Estimates, from a fitted model

ML-estimated energy gap [eV]:
PbSe0.8O0.2 is 0.39
Sr1.5Ba3.5CdGa6Se15 is 2.64
Sr2Ru2S3O2 is 0.45
Bi2.7P0.3S2NO11 is 3.75
Zn0.81Mn0.19O is 3.16
Bi3.08La0.92Ti3O12 is 3.58
Ca3Gd3Cu6O14 is 1.56
CuB0.3Ga0.7Te2 is 1.49